A fitted model's guesses

With ML-DFT-r2SCAN, we obtain for the InH2(110) surface in Fm-3m a surface energy of 0.1 J/m2.

Calculations on ZrV2F8 in I-4 with ML-r²SCAN+U+rVV10 yield a formation energy of -3.4 eV/atom.

Calculations on a lithium dopant on a zinc site (Li_Zn) in ZnTe (Δμ at the growth limit of lowest defect ΔH_f) with ML-r²SCAN+rVV10 with HSE06 band edges (remark: further charges may be stable) yield a formation energy with Fermi level in mid gap of -0.2 eV.

Calculations on the (010) surface of Y2FeRuO6 in P21/c (from the bulk band edges) with ML-r²SCAN+U yield an ionization energy of 4.7 eV.

Calculations on the Ni6Al2B(100) surface in Fm-3m with an ML model of the study of adsorption in HSE06 (starting from r²SCAN's structures) yield an adsorption energy of O by HSE06 of -0.7 eV.

With ML-r²SCAN+U, we obtain for SrW(PO4)2 in P2_1/m a hole mass of 8 m_e.

With ML-r²SCAN+rVV10, we obtain for a P-62m TaN(10-11)/R-3m Bi2Se3(0001) junction (remark: this method failed a lab check) a work of separation of 1.2 J/m².

With ML-DFT-r2SCAN, we obtain for the SrCa2Al9(0001) surface in R-3m a work function of 3.0 eV.

Calculations on Cu at infinite dilution in Mo with ML-DFT-r2SCAN yield a heat of solution from its element of 1.1 eV.

Calculations on Co4Sn3Ge3Te6 in R-3 (temperature: 300) with ML-DFT-r2SCAN yield a mean lattice thermal conductivity with one isotope of each element at 300 K by the Boltzmann equation in r2SCAN of 4 W/(m K).

Calculations on RhSn2 on In2AsP(001) with ML-DFT-r2SCAN yield an interface energy of 0.8 J/m².

With ML-DFT-PBEsol, we obtain for Sr6Sn9TePd2 in R3 a phonon-limited resistivity at 300 K of 108 μΩ cm.